Surrogate-model predictions

When the L12 CuAu3(110)/fcc Cu(111) interface is calculated with estimated r²SCAN+rVV10, the work of interfacial separation is 2.72 J/m2.
When the tetragonal FePt(100)/cubic KCl(100) interface is calculated with estimated r²SCAN+rVV10 (remark: this method failed a lab check: work of separation), the work of interfacial separation is 0.52 J/m2.
When the rock-salt NdTe(100)/cubic InSb(110) interface is calculated with estimated r²SCAN+rVV10 (remark: this method failed a lab check: work of separation), the work of interfacial separation is 0.85 J/m2.
When the rhombohedral Sb(0001)/B2 TiRe(100) interface is calculated with estimated r²SCAN+rVV10, the work of interfacial separation is 2.67 J/m2.
We ran estimated r²SCAN+rVV10 on the cubic NaCl(110)/perovskite YCrO3(001) interface and found that its work of interfacial separation is 1.22 J/m2.
We ran estimated r²SCAN+rVV10 on the orthorhombic BaPd(010)/cubic CoAl(110) interface and found that its work of interfacial separation is 1.55 J/m2.
We ran estimated r²SCAN+rVV10 on Fd-3m C(100) on Cmc21 K2Se3(010) and found that its work of interfacial separation is 2.6 J/m2.
When the cubic TiW(110) [bcc (110)]/tetragonal TaAs(001) interface is calculated with estimated r²SCAN+rVV10, the work of interfacial separation is 4.81 J/m2.